These calculated values have been blurred a little, so none is exact.

Our approximate HSE06 estimate of the complex binding energy (S_C (q = +2) + V_Si (q = -2) -> (S_C–V_Si) (q = 0), positive means attraction) for S on C's site next to a vacancy of Si in 4H-SiC (P63mc) (remark: S_C–v_Si can rearrange into a lower defect; v_Si can rearrange into a lower defect) is about 4.6 eV.
The approximate HSE06 result for the complex binding energy (Mg_B (q = -1) + S_N (q = +1) -> (Mg_B–S_N) (q = 0), positive means attraction) of Mg on B's site next to S on N's site in BN (F-43m) is about 0.22 eV.
Estimated complex binding energy (S_N (q = +1) + V_Al (q = -3) -> (S_N–V_Al) (q = -2), positive means attraction) for S on N's site next to a vacancy of Al in wurtzite AlN (P63mc) (remark: S_N–v_Al can rearrange into a lower defect; v_Al can rearrange into a lower defect) (approximate HSE06): about 3.31 eV.
For gallium-site cadmium paired with gallium-site tin in wurtzite GaN (No. 186), the complex binding energy (Cd_Ga (q = 0) + Sn_Ga (q = +1) -> (Cd_Ga–Sn_Ga) (q = +1), positive means attraction) at the approximate r2SCAN level of theory is about 0.4 eV.
The approximate HSE06 result for the complex binding energy (Li_Al (q = -2) + S_N (q = +1) -> (Li_Al–S_N) (q = -1), positive means attraction) of aluminum-site lithium paired with nitrogen-site sulfur in 2H-AlN is 2.13 eV.
Modelling a magnesium divacancy in MgO (No. 225) with approximate HSE06, one finds that the complex binding energy (V_Mg (q = -1) + V_Mg (q = -1) -> (V_Mg–V_Mg) (q = -2), positive means attraction) is 0.5 eV.
This section concerns Ti on Hf's site next to interstitial O in monoclinic HfO2 (P21/c), whose complex binding energy (Ti_Hf (q = 0) + O_i (q = +2) -> (Ti_Hf–O_i) (q = +2), positive means attraction) in approximate HSE06 is about 0.7 eV.
Checked the approximate HSE06 complex binding energy (Fermi level in the middle of the gap, positive means attraction) for oxygen-site fluorine paired with zinc-site lithium in InGaZnO4 (No. 10, alloy with ordered site occupancy) and got about 0.7 eV.
